Surrogate-model predictions (not simulated directly):

We ran ML-r²SCAN on the (010) facet of O7 Sm3 V1 (space group P21/c) (remark: 4f levels left out) and found that its ionization potential is 5.8 eV.
When the (013) facet of Mo1 O6 Rb1 Ta1 (space group Pnma) is calculated with ML-r²SCAN, the ionization potential is 6.9 eV.
We ran ML-r²SCAN on the (110) facet of H1 Nd1 O2 (space group Pmn21) (remark: 4f levels left out) and found that its ionization potential is 5.1 eV.
We ran ML-r²SCAN on the (101) surface of NaPb4AcS6 (space group I41/amd) and found that its ionization potential is 4.8 eV.
We ran ML-r²SCAN on the (100) facet of Ge1 O5 Pb2 (space group C2/c) and found that its ionization potential is 6.3 eV.
When the (010) facet of As3 B3 Hg1 Se1 (space group Pmn21) is calculated with ML-r²SCAN, the ionization potential is 4.9 eV.
We ran ML-r²SCAN on the (010) facet of Nb1 O4 Y1 (space group Cmc21) and found that its ionization potential is 7.3 eV.
When the (01-11) facet of Ba1 Cu2 Se2 (space group P-3m1) is calculated with ML-r²SCAN, the ionization potential is 3.5 eV.